Learned estimates of DFT results (not simulated directly):

We ran ML-r²SCAN+rVV10 on the In(001)/WSe₂(0001) interface, fit 2 (remark: this method failed a lab check) and found that its work per unit area to separate the interface into two free surfaces is 0.38 J/m².
When RbMn₂AgAuS₆ (P4̄m2) is calculated with ML-r²SCAN (remark: without LO-TO splitting), the top zone-centre optical mode is 368 cm^-1.